Estimates from a network trained on simulations for possibly hypothetical materials:

Formula  Symmetry  Method  Static dielectric constant κ
barium titanium antimonide (Ba4TiSb4)  P42/nmc  ML-r²SCAN  19
strontium bismuth nitride (Sr3BiN7)  Cmcm  ML-r²SCAN and HSE06  24
lithium barium plutonium telluride (LiBaPuTe3)  Cmcm  ML-r²SCAN and r²SCAN+rVV10  15
sodium cobalt carbide (Na2CoC4)  C2/m  ML-HSE  10
BIT  C2/m  ML-r²SCAN  92
B2Cu5Fe3O18Rh6  P1  ML-r²SCAN+U and HSE06  12
lithium thorium magnesium nitride (Li15ThMg7N11)  Cm  ML-r²SCANh  15
Fr4Cs6Te5O15  P-1  ML-r²SCAN and r²SCAN+rVV10  9
yttrium titanium niobium oxide (YTiNbO6)  Cm  ML-r²SCANh  24
O11Ta2Tl2WZr  P-1  ML-r²SCAN and HSE06  64
La7ScSn4O20  C2221  ML-r²SCAN  24
nickel gallium iron oxide (NiGaFeO4)  P4122  ML-r²SCAN+U and HSE06  12
barium mercury selenide (BaHgSe2)  Pmc21  ML-r²SCAN and r²SCAN+rVV10  16
ordered Mg0.8Zn0.2Se  R3m  ML-r²SCAN+rVV10  7
yttrium manganese chromium oxide (Y2MnCrO6)  P21/c  ML-r²SCAN+U and HSE06  17
ordered Zn0.2Mg0.8CN2  C2  ML-r²SCANh  8